Machine-learning estimates (not first-principles results).

Task: estimate the ML-hybrid DFT (HSE06) result for tetragonal Mg$_{3}$Al$_{5}$ZnSb$_{3}$Se$_{7}$ (space group P4/mmm).
Answer: predicted band gap 0.9 eV